Crystal	Symmetry	Case	Theory	Remark	Result
Ba₃ZnMg₅	Fdd2, no. 43	-	ML-r2SCAN	-	rigidity modulus 9 GPa
Si₃O₄N₂H₂	Cc, no. 9	-	ML-r2SCAN+rVV10	-	hole effective mass 6 m0
SrIn₃Sn₅Te₃Pd₅	P6₃/mmc, no. 194	-	ML-r2SCAN	-	bulk modulus B_0 69 GPa
KBr (110) deposited on Si (110)	-	-	ML-r2SCAN+rVV10 with HSE06 band edges	-	valence band step from Si to KBr -3.3 eV
strontium	P6₃/mmc, no. 194	isolated N impurity	ML-r2SCAN	-	heat of solution ΔH_sol from the pure element -0.9 eV
AgBiSCl₂	Cmcm, no. 63	strontium-on-silver substitution, growth conditions most conducive to defect formation	ML-r2SCAN with HSE06 band edges	further charges may be stable	formation energy ΔE_f with the Fermi level at the center of the bandgap 1.0 eV
Bi₃₁MoAs₁₆SeS₃₁	Pm, no. 6	-	ML-r2SCAN+rVV10	-	bulk modulus B_0 38 GPa
La₆Mg₁₃InFeSn₂	P-62m, no. 189	-	ML-r2SCAN	-	rigidity modulus 26 GPa
Na₂In₂SnSe₆	C2/m, no. 12	-	ML-r2SCAN+rVV10	-	bulk modulus B_0 37 GPa
C₁₂H₉BrClN₃O₃	Cc, no. 9	-	ML-r2SCAN+rVV10	-	bulk modulus B_0 14 GPa
SrAcGaO₄	P2₁2₁2₁, no. 19	at 300 kelvin	ML-r2SCAN	-	lattice thermal conductivity κ_pure of isotopically pure material 2.1 W/m·K
Fm-3m HoAs(100) on I-42m Cu2HgSiTe4(001)	-	-	ML-r2SCAN+rVV10 with HSE06 band edges	this method failed a lab check; 4f levels left out	Schottky barrier height for electrons 0.3 eV
CsRbZn₆F₁₈	P6/mmm, no. 191	-	ML-r2SCAN	-	plasma frequency ω_p 1.7 eV
BaAl₂GeN₄	I-42m, no. 121	-	ML-r2SCAN+D4	-	predicted band gap 2.7 eV
KBe4As2P	P4/mmm	-	ML-r2SCAN+rVV10	-	formation energy per atom -0.4 eV/atom
CsRbZn₈As₂Te₆O₃₂	P-1, no. 2	-	ML-r2SCAN	-	rigidity modulus 31 GPa
ZrNi3 on 3C-SiC(001)	-	-	ML-r2SCAN with HSE06 band edges	this method failed a lab check	Schottky barrier height for electrons 0.6 eV
NiSi₂ (111)/tetragonal GeO₂ (110) interface, coincidence cell 3	-	-	ML-r2SCAN+rVV10 with HSE06 band edges	this method failed a lab check	Schottky barrier height for electrons 0.3 eV
Na2PbO3	C2/m	-	ML-r2SCANh	-	static dielectric constant κ 12
Fe₄Ni₃Pd	Pmma, no. 51	-	ML-r2SCAN	-	plasma frequency ω_p 5.9 eV
Ca₂MgAg₂(210) surface	P4/mbm, no. 127	-	ML-r2SCAN	-	WF 3.2 eV
Zn(NH3)2(NH2)Cl	P21/c	-	ML-r2SCAN+rVV10	-	hole effective mass 4 m0
Zr3Ir	Pm-3n	(221) surface	ML-r2SCAN	-	surface formation energy 1.8 J/m^2
Sc₄ZrNi₂Bi	I4/mcm, no. 140	-	ML-r2SCAN	-	predicted band gap 0.0 eV